Approximate values: calculated results with some random noise added.

The CBM of BiTeBr relative to ZrS2 that approximate r2SCAN+rVV10 with HSE06 band edges assigns to BiTeBr on ZrS2 is -0.27 eV.
Density functional theory with approximate HSE puts the energy to move the dopant from the main interface site to the In site in the third atomic layer of InP for Ga in place of Al or In at the interface of In0.5Al0.5As on InP(001) (1.43×10¹⁴ per cm²) at about 0.0 eV.
Modelling Se migration by the vacancy mechanism in SiC (P63mc, 4H, on Si's site, paired with a vacancy of Si, charge +1, unpaired electrons: 1) with approximate HSE, one finds that the energy of the highest saddle point for an impurity jump is about 6.58 eV.
The three-dimensional diffusion barrier (upper limit) that approximate r²SCAN assigns to Zn hopping between interstitial positions in β-gallium oxide (C2/m, q=+2) is about 0.9 eV.
Result for P63/mmc Co(0001) on F-43m AlSb(110) (remark: this method failed a lab check: a barrier's change between two metals on one substrate), approximate r2SCAN+rVV10 with HSE06 band edges level, E_c − E_F at the interface: about 0.84 eV.
If approximate r2SCAN+rVV10 with HSE06 band edges is used for the CaMoO4(001) [I41/a]/Sr3GeO(010) [Pnma] interface, the resulting CBM of CaMoO4 relative to Sr3GeO is -1.00 eV.
